At the ML-r2SCAN level, Mn2Al4CuIrRh11 (P4/nmm) shows a largest site-resolved magnetic moment of 3.78 μB.